Compound & Space group & System & Method & Remark & Result \\
\hline
PdPb2 on H-terminated diamond(110) & - & - & ML-r²SCAN & - & interfacial energy per unit area (γ$_{int}$) -0.5 J m-2 \\
Al$_{0.5}$Ga$_{0.5}$As$_{0.5}$P$_{0.5}$/ZnS$_{1-x}$Se$_x$ (x = 0.5625) heterostructure, (001) orientation, at the in-plane lattice constant of GaAs & - & - & ML-HSE06 + SOC & this method failed a lab check & electron barrier from Al$_{0.5}$Ga$_{0.5}$As$_{0.5}$P$_{0.5}$ into ZnS$_{0.4375}$Se$_{0.5625}$ -0.1 eV \\
amorphous Co64Fe25P11 & - & - & ML-r²SCAN & a learned potential made the glass & mass density (ρ) 8.1 g/cc \\
amorphous silicon titanium aluminum oxynitride (Ti/(Si+Ti+Al) = 0.28, Al/(Si+Ti+Al) = 0.24, N/(N+O) = 0.23) & - & - & ML-r²SCAN & a learned potential made the glass & formation energy -2.5 eV atom⁻¹ \\
Fe$_{84}$Zr$_{13}$Ta$_3$ glass & - & - & ML-r²SCAN & a learned potential made the glass; the modulus is about 15% above a fully relaxed glass's & tensile modulus 129 GPa \\
Y2ZrCu4Si4 & Immm & (001) surface & ML-r²SCAN & - & E$_{surf}$ 1.8 J m-2 \\
MoTe$_2$ monolayer contacted by Sn(100) & - & - & ML-r²SCAN+rVV10 with HSE06 band edges & this method failed a lab check & Φ$_{Bn}$ 0.6 eV \\
O$_{19}$ScTa$_7$ & #188 & (Sc_Ta + Ta_Sc) defect complex, charge: 0 & ML-r²SCAN & - & formation energy of a close antisite pair 1.0 eV \\
Cs4Mn3F10 & C2 & at 300 K & ML-r²SCAN & - & lattice contribution to thermal conductivity in the isotopically pure limit 0.8 W/m-K \\
cubic PbF$_2$(110)/ReO3-type ScF$_3$(110) & - & - & ML-r²SCAN+rVV10 with HSE06 band edges & - & hole barrier from PbF$_2$ into ScF$_3$ 2.4 eV \\
(C6H4S4)(C6O2Br4) & P-1 & - & ML-r²SCAN+rVV10 & - & heat of formation 0.0 eV atom⁻¹ \\
BiCoZr(100) slab & #216 & - & an ML model of the study of adsorption in HSE06+D4 (starting from r²SCAN+rVV10's structures) & - & H adsorption energy (HSE06+D4) -0.9 eV \\
63ZnO·16WO$_3$·13SiO$_2$·8SnO$_2$ glass & - & - & ML-r²SCAN & a learned potential made the glass & ε$_s$ 12 \\
Bi$_3$Sc$_4$ & #220 & - & ML-r²SCAN, quasi-harmonic to first order & - & r2SCAN-calculated average linear thermal expansivity at T = 300 K 14 ppm/K \\
GdMo2SbO9 & C2/c & - & ML-r²SCAN & - & K$_0$ 45 GPa \\
Fe$_6$MoSb$_4$(001) slab & #139 & - & ML-GGA-PBEsol & - & work function φ 4.5 eV \\
27.3Ga$_2$O$_3$·39.2SnO$_2$·12.6In$_2$O$_3$·21WO$_3$ glass & - & - & ML-r²SCAN+rVV10 & a learned potential made the glass & mass density (ρ) 6.2 g/cc \\
La2Hf2O7 & Fd-3m & - & ML-r²SCAN & without LO-TO splitting & ω$_{max}$(Γ) 750 cm^-1 \\
Ba$_2$Mg$_2$OSb$_2$ & #139 & - & ML-r²SCAN and r²SCAN+rVV10 & - & static dielectric constant κ 19 \\
film of Sn(100) on Ni$_2$Si(210) (Co2Si structure) & - & - & ML-r²SCAN+rVV10 & this method failed a lab check & W$_{sep}$ 2.0 J m-2 \\
CoZn13 on 3C-SiC(001) & - & - & ML-r²SCAN with HSE06 band edges & this method failed a lab check & Φ$_{Bn}$ 0.5 eV \\
Al$_4$Cu$_2$Zr(101) slab & #11 & - & ML-r²SCAN & - & work function φ 4.3 eV \\
Fe2P-type Pd$_2$Si(0001)/orthorhombic ZnSb(010) & - & - & ML-r²SCAN+rVV10 with HSE06 band edges & this method failed a lab check & Φ$_{Bn}$ 0.6 eV \\
Al$_{16}$Si$_{21}$Te$_{10}$S$_{53}$ glass & - & - & ML-r²SCAN+rVV10 & a learned potential made the glass & formation energy -0.8 eV atom⁻¹ \\